AgCNH2S2 in I-42d, no. 122, (1 0 2)-oriented surface, from the bulk band edges by ML-HSE06 -> ionization potential (IP) 6.01 eV
MgP2O6 in C2/c, no. 15, (1 0 -1)-oriented surface, from the bulk band edges by ML-r2SCAN -> ionization potential (IP) 9.38 eV
Bi2SiSe5 in Pnma, no. 62, (0 1 1)-oriented surface, from the bulk band edges by ML-r2SCAN -> ionization potential (IP) 5.43 eV
Zn2HgF6 in Cmce, no. 64, (1 1 0)-oriented surface, from the bulk band edges by ML-r2SCAN -> ionization potential (IP) 8.19 eV
Cs2HgAt4 in Pnma, no. 62, (0 0 1)-oriented surface, from the bulk band edges by ML-HSE06 -> ionization potential (IP) 5.52 eV
Li3Ni3FeO8 in P-1, no. 2, (0 1 0)-oriented surface, from the bulk band edges by ML-r2SCAN+U -> ionization potential (IP) 5.45 eV
MnSnSbO6 in P-31c, no. 163, (0001)-oriented surface, from the bulk band edges by ML-r2SCAN+U -> ionization potential (IP) 6.62 eV
Cs3LiP2O6F2 in P-3m1, (0001) surface, from the bulk band edges by ML-HSE06 -> ionization potential (IP) 6.00 eV
ReB3O8 in Amm2, no. 38, (0 0 1)-oriented surface, from the bulk band edges by ML-r2SCAN+U -> ionization potential (IP) 8.36 eV
V2O5 in P21/m, (001) surface, from the bulk band edges by ML-r2SCAN+rVV10 -> ionization potential (IP) 9.02 eV
Sr2GeO4 in I4/mmm, no. 139, (1 1 0)-oriented surface, from the bulk band edges by ML-HSE06 -> ionization potential (IP) 7.00 eV
Cs10Li5Rh5Br18Cl12 in P-3m1, (10-10) surface, from the bulk band edges by ML-r2SCAN+rVV10 -> ionization potential (IP) 5.52 eV
LiCl in Fm-3m, (110) surface, from the bulk band edges by ML-HSE06 -> ionization potential (IP) 8.17 eV
TaON in P21/c, (10-2) surface, from the bulk band edges by ML-r2SCAN -> ionization potential (IP) 6.93 eV
Cs3HfBi2O2F9 in R-3m, no. 166, (01-12)-oriented surface, from the bulk band edges by ML-r2SCAN -> ionization potential (IP) 5.58 eV
K2CdAl(SH)S3 in P-1, (001) surface, from the bulk band edges by ML-HSE06 -> ionization potential (IP) 5.39 eV
ordered In0.5Al0.5SiO3 in I4_1/a, no. 88, (1 0 1)-oriented surface, from the bulk band edges by ML-HSE06 -> ionization potential (IP) 6.88 eV
C14H12O8S in P-1, no. 2, (0 1 0)-oriented surface, from the bulk band edges by ML-r2SCAN+rVV10 -> ionization potential (IP) 5.87 eV
Ag2GeOS2 in Cmc2_1, no. 36, (1 1 0)-oriented surface, from the bulk band edges by ML-HSE06 -> ionization potential (IP) 6.46 eV
Y4GaSbS9 in Aea2, no. 41, (0 1 0)-oriented surface, from the bulk band edges by ML-HSE06 -> ionization potential (IP) 6.73 eV
Ca2MgCrN4 in Pmn2_1, no. 31, (0 1 0)-oriented surface, from the bulk band edges by ML-r2SCAN -> ionization potential (IP) 3.07 eV
Li2BaI4 in I-42d, no. 122, (1 0 3)-oriented surface, from the bulk band edges by ML-HSE06 -> ionization potential (IP) 6.90 eV
Ba2V2Te7 in P-1, (010) surface, from the bulk band edges by ML-HSE06 -> ionization potential (IP) 5.20 eV
CaY2V2Cu2O9 in C2/m, no. 12, (1 1 2)-oriented surface, from the bulk band edges by ML-HSE06 -> ionization potential (IP) 5.22 eV